Predictions of a model fitted to DFT for known or invented materials (not first-principles results):

We ran ML-r²SCAN+U on tetragonal MoCu2Cd2LaO7 [I-42d, #122] and found that its bulk modulus is 133 GPa.
When orthorhombic HfTi2ZrB8 [Fmmm, #69] is calculated with ML-r2SCAN meta-GGA, the phonon-limited resistivity at 300 K is 7 μΩ cm.
When CsAlSi7Te12 [P1] is calculated with ML-r²SCAN+rVV10, the static dielectric constant is 7.
When amorphous Ta60Si40 oxynitride with 39% N is calculated with ML-r2SCAN meta-GGA (remark: a learned potential made the glass), the formation energy is -2.1 eV/atom.